Estimated by a model fitted to DFT

Formula	Theory	Remark	Result
Ta3AlC2(0001) [P63/mmc] on NbBO4(100) [I41/amd]	ML-predicted r2SCAN+rVV10	this method failed a lab check: work of separation	ideal work of separation (W_sep) 2.63 J m-2
Ag2BaSnS4(100) [I222] on silver indium selenide (101) [I-42d]	ML-predicted r2SCAN+rVV10	-	ideal work of separation (W_sep) 0.58 J m-2
SrHg(110) [Pm-3m] on SrNbO3(010) [Pnma]	ML-predicted r2SCAN+rVV10	-	ideal work of separation (W_sep) 1.15 J m-2
barium sulfide (100) [Fm-3m] on barium telluride (100) [Fm-3m]	ML-predicted r2SCAN+rVV10	-	ideal work of separation (W_sep) 0.34 J m-2
zirconium ditelluride (0001) [P-3m1] on Cu3Al(100) [Pmmn]	ML-predicted r2SCAN+rVV10	-	ideal work of separation (W_sep) 0.86 J m-2
V6Si5(010) [Ibam] on Hf3Ge2(110) [P4/mbm]	ML-predicted r2SCAN+rVV10	-	ideal work of separation (W_sep) 4.07 J m-2
copper dialuminide (101) [I4/mcm] on LaCuO2(01-12) [R-3m]	ML-predicted r2SCAN+rVV10	this method failed a lab check: work of separation	ideal work of separation (W_sep) 1.6 J m-2
niobium nitride (100) [Fm-3m] on scandium antimonide (100) [Fm-3m]	ML-predicted r2SCAN+rVV10	-	ideal work of separation (W_sep) 1.11 J m-2
R-3m Y2C(0001) on P63/mmc AuSn(10-11)	ML-predicted r2SCAN+rVV10	-	ideal work of separation (W_sep) 2.71 J m-2
Fd-3m ZnRh2O4(100) on F-43m InP(100)	ML-predicted r2SCAN+rVV10	-	ideal work of separation (W_sep) 3.03 J m-2
R-3m Ba3As2O8(01-12) on Fd-3m Ge(100)	ML-predicted r2SCAN+rVV10	-	ideal work of separation (W_sep) 0.68 J m-2
lead(001)/Sn-terminated strontium stannate (010)	ML-predicted r2SCAN+rVV10	this method failed a lab check: a work of adhesion's change between two substrates	separation work 0.91 J m-2
nickel subsulfide (01-12) [R32] on titanium carbide (100) [Fm-3m]	ML-predicted r2SCAN+rVV10	-	ideal work of separation (W_sep) 2.59 J m-2
trinickel phosphide (110) [I-4] on Cu2SnTe3(010) [Imm2]	ML-predicted r2SCAN+rVV10	-	ideal work of separation (W_sep) 1.28 J m-2
tantalum triselenide (001) [P21/m] on copper germanium telluride (010) [Imm2]	ML-predicted r2SCAN+rVV10	-	ideal work of separation (W_sep) 0.32 J m-2
P63/mmc PtSn(10-10) on Pm-3m RuAl(100)	ML-predicted r2SCAN+rVV10	-	ideal work of separation (W_sep) 3.35 J m-2
P42/mnm SnO2(100) on F-43m LiZnP(110)	ML-predicted r2SCAN+rVV10	-	ideal work of separation (W_sep) 1.37 J m-2
Zr5Si3(10-10) [P63/mcm] on zinc fluoride (100) [P42/mnm]	ML-predicted r2SCAN+rVV10	this method failed a lab check: work of separation	ideal work of separation (W_sep) 2.93 J m-2
lithium sulfide (111) [Fm-3m] on Cs2Se3(110) [Cmc21]	ML-predicted r2SCAN+rVV10	-	ideal work of separation (W_sep) 0.27 J m-2
Ti2AlC(0001) [P63/mmc] on NbIr3(111) [Pm-3m]	ML-predicted r2SCAN+rVV10	-	ideal work of separation (W_sep) 5.43 J m-2
PtCoO2(0001) [R-3m] on RbSmS2(10-11) [R-3m]	ML-predicted r2SCAN+rVV10	this method failed a lab check: work of separation	ideal work of separation (W_sep) 1.97 J m-2
P63/mmc Lu(0001) on P-3m1 BaMg2Sb2(0001)	ML-predicted r2SCAN+rVV10	this method failed a lab check: work of separation	ideal work of separation (W_sep) 1.56 J m-2
Fm-3m ZrN(100) on P63/mmc Ta3AlC2(0001)	ML-predicted r2SCAN+rVV10	-	ideal work of separation (W_sep) 2.76 J m-2
nickel(001)/cadmium fluoride (110)	ML-predicted r2SCAN+rVV10	this method failed a lab check: a work of adhesion's change between two substrates	separation work 1.36 J m-2
magnesium(10-10) [P63/mmc] on MgAu(100) [Pm-3m]	ML-predicted r2SCAN+rVV10	-	ideal work of separation (W_sep) 2.24 J m-2
Pmn21 Te2SO7(110) on P42/mnm GeO2(100)	ML-predicted r2SCAN+rVV10	-	ideal work of separation (W_sep) 0.49 J m-2
terbium arsenide (100) [Fm-3m] on HgCdO2(100) [C2/m]	ML-predicted r2SCAN+rVV10	this method failed a lab check: work of separation	ideal work of separation (W_sep) 1.49 J m-2
neodymium(0001) [P63/mmc] on zirconium monosilicide (111) [Cmcm]	ML-predicted r2SCAN+rVV10	-	ideal work of separation (W_sep) 2.48 J m-2
CaAgAs(10-10) [P-62m] on cesium oxide (0001) [R-3m]	ML-predicted r2SCAN+rVV10	-	ideal work of separation (W_sep) 0.47 J m-2
Sc5Si3(10-10) [P63/mcm] on VTc(110) [Pm-3m]	ML-predicted r2SCAN+rVV10	-	ideal work of separation (W_sep) 4.2 J m-2
I4/mcm Ta5Si3(101) on Pm-3m BaNbO3(111)	ML-predicted r2SCAN+rVV10	-	ideal work of separation (W_sep) 3.1 J m-2
silver(001)/N-terminated Ti3AlN(001)	ML-predicted r2SCAN+rVV10	this method has passed no lab check, and failed one on pairs that react	separation work 1.89 J m-2